Machine-learning estimates for known or invented materials (not simulated directly).

formula, theory, remark, barrier height Φ_Bn [eV]
Cmcm Y3Ge4(001) on P2/c ScTaO4(010), ML-r2SCAN+rVV10 with HSE06 band edges, this method failed a lab check, 0.9
orthorhombic YFeO3 (001) contacted by cubic Sc3InN (110), ML-r2SCAN+rVV10 with HSE06 band edges, this method failed a lab check, 1.0